Predictions of a model fitted to DFT for possibly hypothetical materials (not calculations)

Within ML-HSEsol, K₂Se (Cmcm, no. 63) is found to have an electronic contribution to the dielectric constant of 3.2.
RaBiO3 (P21/c) was studied in ML-DFT-r2SCAN, where its electronic contribution to the dielectric constant equals 9.
SrScIO6 (P312) was studied in ML-DFT-r2SCAN, where its electronic contribution to the dielectric constant equals 3.3.
Within ML-DFT-r2SCAN, NaAuP₂ (C2/c, no. 15) is found to have an electronic contribution to the dielectric constant of 10.